Machine-learning estimates, not calculations

[surrogate HSE06] bulk 2H-MoS2, Cu interstitial and the Y-on-Mo substitution on neighbouring sites: binding energy for Y_Mo(-1) + Cu_i(+1) → Y_Mo–Cu_i(0) = 0.66 eV
[ML-HSE06] cubic Y2O3 (space group Ia-3), Ge on Y's site next to interstitial Fe (remark: shallow levels aren't counted): -2/-3 level below the conduction band minimum = 0.44 eV